Approximate values from a learned model for possibly hypothetical materials (not simulated directly).

[ML-GGA-PBEsol] Hf5In2B8 (#71): intrinsic resistivity at 300 K = 17 micro-ohm cm
[ML-r²SCAN] Ac2HfN3 (P-3m1): intrinsic resistivity at 300 K = 44 micro-ohm cm
[ML-r²SCAN] In5S8 (F-43m): intrinsic resistivity at 300 K = 163 micro-ohm cm
[ML-PBEsol + spin-orbit coupling] Ba4SbP (#15): intrinsic resistivity at 300 K = 123 micro-ohm cm
[ML-PBEsol + spin-orbit coupling] ScMgW2 (P4/nmm): intrinsic resistivity at 300 K = 29 micro-ohm cm
[ML-r²SCAN] NiPtAg2 (#99): intrinsic resistivity at 300 K = 5 micro-ohm cm
[ML-PBEsol + spin-orbit coupling] La5Y5Zn2Sb6 (#193): intrinsic resistivity at 300 K = 119 micro-ohm cm
[ML-r²SCAN] Y8As4S3 (C2/m): intrinsic resistivity at 300 K = 43 micro-ohm cm
[ML-r²SCAN] HfZr12In3 (#123): intrinsic resistivity at 300 K = 76 micro-ohm cm
[ML-r²SCAN] Ca4SiN (#63): intrinsic resistivity at 300 K = 47 micro-ohm cm
[ML-GGA-PBEsol] Sr4Co4Ge5 (#129): intrinsic resistivity at 300 K = 60 micro-ohm cm
[ML-PBEsol + spin-orbit coupling] Cu3SbS4 (I-42m): intrinsic resistivity at 300 K = 73 micro-ohm cm